Surrogate-model predictions for known or invented materials.

We ran ML-r²SCAN on tetragonal Ti8PdZn3 (space group P4/mmm) and found that its shear modulus is 59 GPa.

We ran ML-r²SCAN on tetragonal Si5Se6S4 (space group I-4) and found that its shear modulus is 6.5 GPa.

We ran ML-r2SCAN+U on rhombohedral Ba3CoScO6 (space group R-3c) and found that its shear modulus is 62 GPa.

We ran ML-r2SCAN+rVV10 on cubic Tl3TaSe4 (space group I-43m) and found that its shear modulus is 7.3 GPa.

We ran ML-r²SCAN on Cu2MnAsSe4 (space group Pna21) and found that its shear modulus is 17.2 GPa.

We ran ML-r²SCAN on triclinic GaTi5Se8 (space group P1) and found that its shear modulus is 32.6 GPa.

We ran ML-r2SCAN+rVV10 on orthorhombic Cs2MnCo3As4 (space group C222) and found that its shear modulus is 27.0 GPa.

We ran ML-r2SCAN+U on Ca8CdFe6SnSi16O48 (space group C2) and found that its shear modulus is 53 GPa.

We ran ML-r²SCAN on monoclinic Sc2MoO6 (space group P21/c) and found that its shear modulus is 66 GPa.

We ran ML-r2SCAN+rVV10 on monoclinic PaOI3 (space group C2/m) and found that its shear modulus is 10.0 GPa.

When rhombohedral Ca2Be3Ge5N10 (space group R3m) is calculated with ML-r2SCAN+rVV10, the shear modulus is 99 GPa.

We ran ML-r2SCAN+rVV10 on triclinic C14H12ClN3OS (space group P-1) and found that its shear modulus is 5.3 GPa.

When monoclinic Rb6BaIn2SeO6 (space group Cm) is calculated with ML-r2SCAN+rVV10, the shear modulus is 13.4 GPa.

When monoclinic Zr4Au2Al5 (space group P2/m) is calculated with ML-r²SCAN, the shear modulus is 64 GPa.

When triclinic C13H8Br3NO (space group P-1) is calculated with ML-r2SCAN+rVV10, the shear modulus is 5.4 GPa.

When tetragonal La5Tl3 (space group P4/ncc) is calculated with ML-r²SCAN, the shear modulus is 17.6 GPa.